tetragonal HfH2 (101)/orthorhombic HfSi2 (010) was studied in ML-r2SCAN+rVV10 (remark: this method failed a lab check), where its W_sep equals 2.97 J m⁻².

Within ML-r2SCAN+rVV10, P21/m MoTe2(001) on R-3c ScBO3(10-14) (remark: this method failed a lab check) is found to have a W_sep of 0.35 J m⁻².

Within ML-r2SCAN+rVV10, tetragonal CuAl2 (211)/cubic Ag3PO4 (100) (remark: this method failed a lab check) is found to have a W_sep of 2.59 J m⁻².

orthorhombic Ag2O3 (010)/orthorhombic BiTaO4 (010) was studied in ML-r2SCAN+rVV10 (remark: this method failed a lab check), where its W_sep equals 1.25 J m⁻².

Within ML-r2SCAN+rVV10, Pm-3m YPd3(100) on P4/n SrBr2(110) (remark: this method failed a lab check) is found to have a W_sep of 0.87 J m⁻².

Within ML-r2SCAN+rVV10, F-43m AlAs(100) on Fm-3m PbSe(110) (remark: this method failed a lab check) is found to have a W_sep of 0.95 J m⁻².

hexagonal HfB2 (0001)/orthorhombic MoO3 (100), fit 2 was studied in ML-r2SCAN+rVV10 (remark: this method failed a lab check), where its W_sep equals 4.18 J m⁻².

Within ML-r2SCAN+rVV10, P4/mmm PdHg(101) on P63/mmc MoTe2(0001) (remark: this method failed a lab check) is found to have a W_sep of 0.72 J m⁻².

tetragonal FePt (101)/cubic InP (110) was studied in ML-r2SCAN+rVV10 (remark: this method failed a lab check), where its W_sep equals 2.07 J m⁻².

cubic Al (111)/monoclinic TaON (111) was studied in ML-r2SCAN+rVV10 (remark: this method failed a lab check), where its W_sep equals 1.57 J m⁻².

Pm-3n Nb3Sn(100) on Fm-3m ZrO2(111) was studied in ML-r2SCAN+rVV10 (remark: this method failed a lab check), where its W_sep equals 1.85 J m⁻².

tetragonal SnO (001)/monoclinic Ga2O3 (100) was studied in ML-r2SCAN+rVV10 (remark: this method failed a lab check), where its W_sep equals 0.39 J m⁻².